Properties predicted by machine learning

rhodium oxide Rh5O6 (C2/m); ML-DFT (r2SCAN); bulk resistivity at room temperature 47 μΩ cm
Ba-Ga-Sn compound BaGa2Sn2 (I4/mmm); ML-DFT (r2SCAN); bulk resistivity at room temperature 25 μΩ cm
barium rhodium gold sulfide Ba6RhAu2S (R3); ML-DFT (r2SCAN); bulk resistivity at room temperature 104 μΩ cm
magnesium scandium tantalum nitride Mg3ScTa4N8 (P-62m); ML-DFT-PBEsol; bulk resistivity at room temperature 49 μΩ cm
Ni-Ag-Al compound NiAg5Al2 (P4/mmm); ML-DFT (r2SCAN); bulk resistivity at room temperature 6 μΩ cm
Mn3Sb7 (P-4); ML-PBEsol with spin–orbit coupling; bulk resistivity at room temperature 132 μΩ cm
YCo2 (Imma); ML-DFT (r2SCAN); bulk resistivity at room temperature 39 μΩ cm
magnesium hafnium boride Mg2HfB6 (Cmmm); ML-DFT-PBEsol; bulk resistivity at room temperature 9 μΩ cm
As2IrRh (Ama2); ML-PBEsol with spin–orbit coupling; bulk resistivity at room temperature 56 μΩ cm
Nb-Re compound Nb13Re3 (Amm2); ML-DFT (r2SCAN); bulk resistivity at room temperature 10 μΩ cm
tantalum cobalt silicide Ta6Co6Si (Cm); ML-DFT (r2SCAN); bulk resistivity at room temperature 124 μΩ cm
Al7Sb2C3N (C2/m); ML-DFT-PBEsol; bulk resistivity at room temperature 31 μΩ cm
Hf-Nb-Ru compound Hf2NbRu3 (P-3m1); ML-DFT (r2SCAN); bulk resistivity at room temperature 34 μΩ cm
titanium gallium nitride Ti4GaN2 (R3m); ML-DFT (r2SCAN); bulk resistivity at room temperature 44 μΩ cm
Li-Ru-Ga-Sn compound LiRuGaSn (F-43m); ML-DFT (r2SCAN); bulk resistivity at room temperature 20 μΩ cm
Co-Ag compound CoAg7 (Fm-3m); ML-DFT-PBEsol; bulk resistivity at room temperature 5 μΩ cm
yttrium iridium carbide YIrC2 (Pc); ML-DFT-PBEsol; bulk resistivity at room temperature 69 μΩ cm
Sc6Te2Se (C2/m); ML-DFT (r2SCAN); bulk resistivity at room temperature 80 μΩ cm
Co5CuNi5Pd (Cmmm); ML-DFT-PBEsol; bulk resistivity at room temperature 2.9 μΩ cm
calcium cobalt rhodium arsenide CaCoRhAs2 (I-4m2); ML-DFT (r2SCAN); bulk resistivity at room temperature 44 μΩ cm
Y4TiS3 (Pm-3m); ML-DFT-PBEsol; bulk resistivity at room temperature 62 μΩ cm
CaZnNi5Pt7Pb (P-62m); ML-DFT (r2SCAN); bulk resistivity at room temperature 24 μΩ cm
Ir-Pt-Bi compound IrPtBi (P-6m2); ML-PBEsol with spin–orbit coupling; bulk resistivity at room temperature 42 μΩ cm
Sc2Ni5B4 (P-4); ML-DFT (r2SCAN); bulk resistivity at room temperature 59 μΩ cm
Ba3La2Er4Sn6 (R3); ML-PBEsol with spin–orbit coupling; bulk resistivity at room temperature 138 μΩ cm
calcium copper antimonide CaCu2Sb2 (P4/nmm); ML-DFT (r2SCAN); bulk resistivity at room temperature 22 μΩ cm
Sr-Li-La-Cd compound Sr2Li6LaCd3 (Fm-3m); ML-DFT (r2SCAN); bulk resistivity at room temperature 49 μΩ cm
hafnium aluminum tin carbide Hf4AlSnC3 (Pm); ML-DFT (r2SCAN); bulk resistivity at room temperature 19 μΩ cm
rhodium tin phosphide Rh5SnP (P4/mmm); ML-DFT (r2SCAN); bulk resistivity at room temperature 23 μΩ cm
GePd2Si (P4/mmm); ML-DFT (r2SCAN); bulk resistivity at room temperature 18 μΩ cm
Ni-Pt-Zn compound NiPtZn2 (I4/mmm); ML-DFT (r2SCAN); bulk resistivity at room temperature 4.4 μΩ cm
La3NiZn3 (R-3c); ML-DFT (r2SCAN); bulk resistivity at room temperature 164 μΩ cm